{"formula": "amorphous Cr41H22Nb37 at 2.053 g/cm³", "xc": "ML-r²SCAN+rVV10", "remark": "a learned potential made the glass", "formation energy [eV/atom]": 0.29}